compound & symmetry & functional & remark & result \\
\hline
CrSbAsSe$_{3}$ & R$\bar{3}$m, No. 166 & ML-r2SCAN & without LO-TO splitting & highest-frequency Γ mode without LO–TO splitting 255 cm⁻¹ \\
LiCaSb & P-62m & ML-r2SCAN+rVV10 & - & m$_{e}$* 0.41 m0 \\